These calculated values have been blurred a little, so none is exact

1. GaN (gallium mononitride), Ca replacing Ga next to P replacing N (Ca_Ga–P_N): approximate HSE (remark: Ca_Ga–P_N(+5) can rearrange into a lower defect; Ca_Ga–P_N(+5) may not be converged; Ca_Ga–P_N can rearrange into a lower defect) binding energy (positive if they attract) (Ca_Ga(+1) + P_N(+1) + 3 h⁺ → Ca_Ga–P_N(+5)) 2.93 eV